Calculated results with some random noise added

4H-SiC, O-on-C substitution in the first coordination shell of one Si atom in place of a host C atom / approximate HSE06 / ε(+2/0) above the valence band maximum: 1.33 eV
α-Al2O3, nearest-neighbor pair of Zr in place of one Al atom and Ge replacing an Al atom / approximate HSE06 / position of the +2/0 level above the VBM: 4.66 eV
monoclinic HfO2, O monovacancy paired with Mg substituting for Hf at nearest-neighbour distance / approximate HSE06 / ε(0/-1) − E_V: 4.22 eV